- tetragonal Ru-Cr-Co compound Ru2Cr2Co (space group P4/mbm): ML-DFT-r2SCAN visible light transmittance of a 10 nm film 10 %